# Values estimated by a neural network for possibly hypothetical materials (not calculations)

At the ML-HSE06 with spin–orbit coupling level, a Hg0.3125Zn0.6875S0.375Te0.625/MgS heterostructure on GaAs(001) shows an estimated band gap E_g of MgS of 4.62 eV. According to ML-HSE06 with spin–orbit coupling, In0.25Al0.625Ga0.125As0.25P0.75/AlSb on Ge(110) has an estimated band gap E_g of AlSb of 0.604 eV. At the ML-HSE06 with spin–orbit coupling level, an AlGaAs (75% Al)/ZnCdS (37.5% Zn) heterostructure on InP(110) shows an estimated band gap E_g of Zn0.375Cd0.625S of 2.04 eV. At the ML-HSE06 with spin–orbit coupling level, an In0.5Ga0.5As0.4375P0.5625/Al0.5Ga0.5As0.5P0.5 heterostructure on AlP(001) shows an estimated band gap E_g of Al0.5Ga0.5As0.5P0.5 of 1.90 eV. According to ML-HSE06 with spin–orbit coupling, an AlAsP (56.25% P)/GaAs heterostructure on GaP0.5625Sb0.4375(001) has an estimated band gap E_g of GaAs of 1.10 eV. At the ML-HSE06 with spin–orbit coupling level, AlAs0.6875Sb0.3125/GaAs0.8125Sb0.1875 on AlAs0.5625P0.4375(001) shows an estimated band gap E_g of GaAs0.8125Sb0.1875 of 1.02 eV. At the ML-HSE06 with spin–orbit coupling level, an In0.9375Ga0.0625P0.5Sb0.5/In0.6875Ga0.3125As0.5Sb0.5 heterostructure on GaSb(001) shows an estimated band gap E_g of In0.6875Ga0.3125As0.5Sb0.5 of 0.172 eV. At the ML-HSE06 with spin–orbit coupling level, GaP0.25Sb0.75/Si0.0625Ge0.875Sn0.0625 on InP(001) shows an estimated band gap E_g of Si0.0625Ge0.875Sn0.0625 of 0.290 eV. At the ML-HSE06 with spin–orbit coupling level, an AlSb/In0.25Al0.75As0.1875Sb0.8125 heterostructure on GaSb(110) shows an estimated band gap E_g of In0.25Al0.75As0.1875Sb0.8125 of 1.37 eV. At the ML-HSE06 with spin–orbit coupling level, an In0.5625Al0.0625Ga0.375As/ZnSeTe (18.75% Te) heterostructure on Zn0.875Cd0.125Se(001) shows an estimated band gap E_g of ZnSe0.8125Te0.1875 of 2.04 eV. According to ML-HSE06 with spin–orbit coupling, an I/SiSn (3.125% Sn) heterostructure on Ge(110) has an estimated band gap E_g of Si0.96875Sn0.03125 of 0.79 eV. At the ML-HSE06 with spin–orbit coupling level, a Ge/SiGe (84.375% Ge) heterostructure on GaAs(001) shows an estimated band gap E_g of Si0.15625Ge0.84375 of 0.85 eV.